{"compound": "LaNi3Al4", "space_group": "P4/mmm", "method": "ML-GGA-PBEsol", "Young's modulus [GPa]": 123}